{"formula": "Cu2OSe", "sg": "R3m, No. 160", "xc": "ML-r2SCAN+rVV10", "Debye temperature ΘD based on the mean phonon frequency ⟨ω⟩ [K]": 408}